Learned estimates of DFT results for materials that may not exist (not calculations).

At the ML-r2SCAN level, rhombohedral Ca₃DyIrO₆ (R-3c) shows a shear modulus of 58 GPa. At the ML-r2SCAN level, trigonal YMgNi₂Ga₂ (P-3m1) shows a shear modulus of 47 GPa. According to ML-r2SCAN, orthorhombic CuSiGe₃IrAu₆ (Pmmm) has a shear modulus of 29 GPa. According to ML-r2SCAN, rhombohedral Tl₂GaN (R-3m) has a shear modulus of 16 GPa.